Machine-learning estimates, not calculations

Within ML-predicted HSE06, La on Hf's site next to interstitial N in polar orthorhombic HfO2 (remark: shallow levels aren't counted) is found to have a transition level below conduction band (+3/+2) of 5.41 eV.
Substitutional Y on the Al site next to the P_N substitutional defect in wurtzite AlN was studied in ML-HSE06 (remark: shallow levels aren't counted), where its transition level below conduction band (+3/+2) equals 5.1 eV.
A nearest-neighbor pair of O substituting for Al and C on the O site in θ-Al2O3 was studied in ML-predicted HSE06 (remark: shallow levels aren't counted), where its ε(+2/+1) measured down from the conduction band edge equals 4.14 eV.